Estimates from a network trained on simulations

When Sn5Cu3Be8(110) (Pm-3m) is calculated with an ML model of the study of adsorption in HSE06+D4 (starting from r²SCAN's structures), the E_ads of CO (HSE06+D4) is -1.2 eV. We ran an ML model of the study of adsorption in HSE06+D4 (starting from r²SCAN's structures) on the (100) surface of KBe2B3O7 (C2/c) and found that its E_ads of OH (HSE06+D4) is 2.0 eV. When the (001) surface of CsNaTe (P4/nmm) is calculated with an ML model of the study of adsorption in HSE06 (starting from r²SCAN+rVV10's structures), the E_ads(H) from HSE06 is 1.8 eV. We ran ML-DFT (r2SCAN) on Fe2CoTi(102) (P4/mmm) and found that its E_ads(H) from r2SCAN is -0.9 eV. We ran ML-BEEF-vdW, on RPBE's structures on Ca2SnO2(001) (P4/nmm) and found that its energy of adsorption Ead of oxygen at the BEEF-vdW level is -0.2 eV. We ran ML-RPBE on Zr2Tl2C(0001) (P-3m1) and found that its E_ads of CO (RPBE) is 0.0 eV. When Sc4C2Bi(10-11) (R-3m) is calculated with ML-DFT (r2SCAN), the OH adsorption energy (r2SCAN) is -2.7 eV. When Ni7Ge(0001) (P-6m2) is calculated with ML-RPBE, the E_ads of CH3 (RPBE) is 0.7 eV.